Estimated by a model fitted to DFT

According to ML-predicted HSE06 hybrid DFT, the Na–P complex (NaC–PSi) in 4H-silicon carbide (#186) has a pair binding energy for Na_{C}[2+] + P_{Si}[+] -> (Na_{C}-P_{Si})[3+] (energy cost of separating the pair) of 0.17 eV. At the ML-estimated HSE06 hybrid DFT level, the C–Cu complex (C_{Al}–Cu_{i}) in theta-aluminum oxide (#12) shows a pair binding energy for C_{Al}[-] + Cu_{i}[+] -> (C_{Al}-Cu_{i})[0] (energy cost of separating the pair) of 2.66 eV. At the ML-HSE06 hybrid DFT level, the Cu–Mn complex (Cu_{i}–Mn_{i}) in o-hafnia (#29) (remark: shallow levels aren't counted) shows a (2+/+) defect level above the top of the valence band of 3.53 eV. At the ML-predicted r2SCAN meta-GGA level, Ag_{i} diffusion in GaN (gallium nitride) (charge state +2) shows a migration barrier of 0.84 eV. According to ML-HSE06 hybrid DFT, the Be–W complex (BeZr–WZr) in monoclinic zirconium dioxide (#14) (remark: shallow levels aren't counted) has a (2+/0) defect level above the top of the valence band of 1.03 eV. At the ML-predicted HSE06 hybrid DFT level, the N–vacancy complex (NO–VSi) in quartz (silica) (#154) shows a pair binding energy for neutral pair from neutral constituents (energy cost of separating the pair) of 3.3 eV. At the ML-predicted r2SCAN meta-GGA level, Ru_{i} diffusion in Si (silicon) (charge state +2) shows a migration barrier of 1.27 eV. At the ML-predicted HSE06 hybrid DFT level, As on Si's site next to Mg on Ge's site in zinc-blende SiGe (F-43m) (an ordered alloy) shows a pair binding energy for As_{Si}[+] + Mg_{Ge}[2-] -> (As_{Si}-Mg_{Ge})[-] (energy cost of separating the pair) of 1.2 eV.